Learned estimates of DFT results for possibly hypothetical materials (not first-principles results).

Compound; Symmetry; Case; Theory; Remark; Result
BiBr4Cl2KNa; #143; -; ML-r²SCAN+U; -; E_f -1.23 eV atom⁻¹
LaBiO3; Pnma; La vacancy, in the growth that favours it most; ML-r²SCAN with HSE06 band edges; further charges may be stable; energy of defect formation with the Fermi level at the gap centre -0.03 eV
AlGaS2Te; #160; -; ML-DFT-HSE06; -; estimated bandgap 2.13 eV
P-6m2 InSe(0001) on Fm-3m HfO2(111); -; -; ML-r²SCAN+rVV10 with HSE06 band edges; -; valence band offset (InSe relative to HfO2) 2.13 eV
Ca2O4Zr; #55; Ca-site La; ML-DFT-HSE06; further charges may be stable; donor level (+/0) above Ev 5.04 eV
Cu3Sb2; #147; -; ML-r²SCAN+rVV10; -; K0 87 GPa
CuMnPtS4; #74; S vacancy (Va_S) diffusion, path: the easiest; ML-r²SCAN on a learned potential's paths; -; E_mig 1.12 eV
P-4m2 AlInAs2(112) [zincblende (110)] on Cmc21 SrBi2Ta2O9(100); -; -; ML-r²SCAN+rVV10; this method failed a lab check; ideal work of separation (W_sep) 1.51 J/m²
Ga2SeS; P-3m1; Ga migration by the interstitial mechanism, charge: 1, path: the easiest; ML-HSE06 on a learned potential's paths; -; E_mig 0.64 eV
CuGeSiS; R3m; (0001) surface; ML-DFT-r2SCAN; -; r2SCAN-calculated oxygen adsorption energy ΔE_O 0.88 eV
Ce2N5PSr; #140; -; ML-DFT-r2SCAN; -; estimated bandgap 0.76 eV
CaF6GaIn; #5; -; ML-r²SCAN+U; -; K0 28.4 GPa